{"formula": "orthorhombic Er2Al30V3Ga9Co3", "sg": "Cmcm", "xc": "ML-r2SCAN", "universal anisotropic index": 0.088}
{"formula": "triclinic Y4GaC2Sb", "sg": "P1", "xc": "ML-r2SCAN", "universal anisotropic index": 0.261}